# Predictions of a model fitted to DFT (not first-principles results)

Q: What does ML-r2SCAN meta-GGA give for AlSn6I9Br2Cl4 (P-3, no. 147)?
A: The formation energy per atom is -0.80 eV atom⁻¹.